ML estimates for possibly hypothetical materials

With ML-r²SCAN, we obtain for Rb₂KScF₆ [No. 225] a largest gap in the vibrational density of states (VDOS) of 135 cm^-1.
With ML-r²SCAN, we obtain for InHf₃F₁₅ [No. 167] a largest gap in the vibrational density of states (VDOS) of 32 cm^-1.
Calculations on AlInP₂O₈ [No. 6] with ML-r²SCAN yield a largest gap in the vibrational density of states (VDOS) of 179 cm^-1.
Calculations on Tl₂SrCl₄ [No. 55] with ML-r2SCAN+rVV10 yield a largest gap in the vibrational density of states (VDOS) of 7 cm^-1.
With ML-r²SCAN, we obtain for NaAg₂AsS₄ [No. 121] a largest gap in the vibrational density of states (VDOS) of 73 cm^-1.
With ML-r²SCAN, we obtain for ZrTi₃GeB₁₂Rh [No. 2] a largest gap in the vibrational density of states (VDOS) of 58 cm^-1.
With ML-r2SCAN+rVV10, we obtain for TlS [No. 140] a largest gap in the vibrational density of states (VDOS) of 44 cm^-1.
With ML-r²SCAN, we obtain for KBF₄ [No. 140] a largest gap in the vibrational density of states (VDOS) of 244 cm^-1.
Calculations on SrIrO₃ [No. 15] with ML-r²SCAN yield a largest gap in the vibrational density of states (VDOS) of 58 cm^-1.
With ML-r²SCAN, we obtain for Nb₂S₅ [No. 8] a largest gap in the vibrational density of states (VDOS) of 22 cm^-1.
Calculations on NaVO₂F₂ [No. 14] with ML-r²SCAN yield a largest gap in the vibrational density of states (VDOS) of 123 cm^-1.
Calculations on Sr₄CaF₁₀ [No. 87] with ML-r²SCAN yield a largest gap in the vibrational density of states (VDOS) of 4 cm^-1.
With ML-r2SCAN+U, we obtain for WGeMoO₅ [No. 1] a largest gap in the vibrational density of states (VDOS) of 27 cm^-1.
With ML-r2SCAN+rVV10, we obtain for Y₂Ag₂Po₃S [No. 8] a largest gap in the vibrational density of states (VDOS) of 31 cm^-1.
With ML-r²SCAN, we obtain for Sr4NaSb3O12 [Im-3m] a largest gap in the vibrational density of states (VDOS) of 65 cm^-1.
Calculations on Fr₃YP₂O₈ [No. 62] with ML-r²SCAN yield a largest gap in the vibrational density of states (VDOS) of 333 cm^-1.
With ML-r²SCAN, we obtain for Na₂Ga₆Te₁₁Ru₂S₃ [No. 1] a largest gap in the vibrational density of states (VDOS) of 45 cm^-1.
With ML-r2SCAN+rVV10, we obtain for PtSe₂ [No. 166] a largest gap in the vibrational density of states (VDOS) of 16 cm^-1.
With ML-r²SCAN, we obtain for LuWO₄Cl [No. 2] a largest gap in the vibrational density of states (VDOS) of 329 cm^-1.
Calculations on Y₂InPO₇ [No. 74] with ML-r²SCAN yield a largest gap in the vibrational density of states (VDOS) of 61 cm^-1.
With ML-r²SCAN, we obtain for EuBePoS [No. 186] a largest gap in the vibrational density of states (VDOS) of 166 cm^-1.
Calculations on Sn(SiO₃)₂ [No. 14] with ML-r²SCAN yield a largest gap in the vibrational density of states (VDOS) of 114 cm^-1.
With ML-r²SCAN, we obtain for AlOF [No. 84] a largest gap in the vibrational density of states (VDOS) of 11 cm^-1.
Calculations on Ba₂CoTaO₆ [No. 139] with ML-r2SCAN+U yield a largest gap in the vibrational density of states (VDOS) of 73 cm^-1.